Estimates, from a fitted model

Columns: ML-estimated band gap [electronvolts]; ML-estimated mean atomic volume [Å³]; ML-estimated formation enthalpy [eV per atom]; ML-estimated Debye temperature [K]; ML-estimated bulk modulus B [GPa]
Ga<sub>4</sub>HgSb<sub>4</sub>S 0.59, 27.7, -0.26, 232, 58
KZn2BBr2O2.9N0.1 5.9, 22.1, -1.95, 216, 27
Sr<sub>0.96</sub>Pb<sub>0.04</sub>ClF 7.2, 19.91, -3.53, 301, 54
Sn<sub>2</sub>Tl<sub>2</sub>HfCs<sub>2</sub>I<sub>12</sub> 1.9, 43.1, -0.93, 102, 12
Ba<sub>3</sub>N<sub>2</sub> 0.8, 27.6, -0.67, 164, 37
Na2Os0.8Te0.2O4 1.0, 12.16, -1.60, 340, 56
NaInS<sub>0.2</sub>Se<sub>1.8</sub> 2.5, 24.1, -0.97, 222, 39
In0.16Bi1.84S2Se 0.80, 26.1, -0.37, 188, 41
CdBaSiSe<sub>4</sub> 3.0, 28.7, -1.20, 193, 33
Bi<sub>7</sub>Cl<sub>11</sub>O<sub>5</sub> 3.2, 22.0, -1.23, 182, 40
Cs<sub>0.97</sub>Rb<sub>0.03</sub>InTe<sub>2.04</sub> 2.1, 42.2, -0.83, 116, 14
Zr<sub>2</sub>K<sub>3</sub>P<sub>5</sub>S<sub>18</sub> 2.7, 25.1, -0.91, 223, 18
BiKBr<sub>4</sub>O<sub>12</sub> 4.0, 16.09, -0.36, 220, 26
Ag<sub>4</sub>SSb<sub>2</sub>O<sub>6</sub> 2.4, 15.95, -0.91, 181, 41
Nd<sub>0.89</sub>Eu<sub>0.11</sub>H<sub>3</sub>O<sub>3</sub> 5.2, 9.50, -2.08, 366, 65
Hg<sub>2.55</sub>Cd<sub>0.45</sub>S<sub>2</sub>I<sub>2</sub> 2.3, 30.3, -0.37, 114, 22